Predictions of a model fitted to DFT for known or invented materials.

When Nd4S3Br6 [C2/c] is calculated with ML-r²SCAN+rVV10, the hole mass is 2.37 mₑ. When RuMn3Rb6Br15 [P-1] is calculated with ML-r²SCAN+U+rVV10, the hole mass is 9.9 mₑ.